Estimates from a network trained on simulations for known or invented materials.

ML-r2SCAN+rVV10 predicts that RhAuBi4 in P4/mmm has a heat of formation of -0.06 eV/atom.
ML-r²SCAN predicts that Mg$_3$Pd$_2$Ga$_9$ in #71 has a heat of formation of -0.28 eV/atom.
ML-r2SCAN+U predicts that Cu$_5$O$_4$Cl in #11 has a heat of formation of -0.71 eV/atom.
ML-r²SCAN gives CsRbPdF6 in P3m1 a heat of formation of -2.31 eV/atom.
ML-r²SCAN predicts that MoNi$_2$P$_5$ in #139 has a heat of formation of -0.37 eV/atom.
ML-r2SCAN+rVV10 predicts that La4SiSbP in P1 has a heat of formation of -1.21 eV/atom.
ML-r²SCAN predicts that Zr$_3$AlN in #63 has a heat of formation of -1.10 eV/atom.
ML-HSE06+D3 predicts that MgSiSb$_2$ in #122 has a heat of formation of -0.06 eV/atom.
ML-r²SCAN predicts that LaGa$_2$CoAg$_5$ in #40 has a heat of formation of -0.14 eV/atom.
ML-r²SCAN gives SiW$_2$O$_6$ in #136 a heat of formation of -2.27 eV/atom.
ML-r²SCAN gives CoNiRh$_4$In$_2$ in #123 a heat of formation of -0.19 eV/atom.
ML-r2SCAN+rVV10 gives Cd3Al2Ge3O12 in Ia-3d a heat of formation of -2.16 eV/atom.
ML-r²SCAN predicts that Ba2AlSn in P21/m has a heat of formation of -0.54 eV/atom.
ML-r2SCAN+rVV10 gives Cd2Sn2P3N in C2 a heat of formation of -0.06 eV/atom.
ML-r²SCAN predicts that Li$_3$Sr$_2$TaN$_4$ in #58 has a heat of formation of -1.08 eV/atom.
ML-r2SCAN+U gives La$_2$Rh$_2$O$_7$ in #227 a heat of formation of -2.25 eV/atom.
ML-r²SCAN predicts that BaSr$_2$CuF$_8$ in #2 has a heat of formation of -3.55 eV/atom.
ML-r²SCAN predicts that Nb$_5$Al$_{30}$Fe$_{18}$Ru$_{12}$ in #123 has a heat of formation of -0.47 eV/atom.
ML-r²SCAN gives Ce$_5$Zn$_{40}$Ga$_4$Sn$_6$ in #55 a heat of formation of -0.22 eV/atom.
ML-r²SCAN gives ordered Si$_{0.75}$Ge$_{0.25}$PO$_4$ in #4 a heat of formation of -2.45 eV/atom.
ML-r2SCAN+rVV10 predicts that K$_2$CaPbO$_4$ in #10 has a heat of formation of -1.94 eV/atom.
ML-r²SCAN predicts that CsMgPdF$_6$ in #15 has a heat of formation of -2.64 eV/atom.
ML-r²SCAN predicts that CaLa$_2$GeN in #123 has a heat of formation of -1.05 eV/atom.
ML-r2SCAN+U gives Ra$_4$Zn$_2$Sn$_9$O$_{24}$ in #59 a heat of formation of -2.15 eV/atom.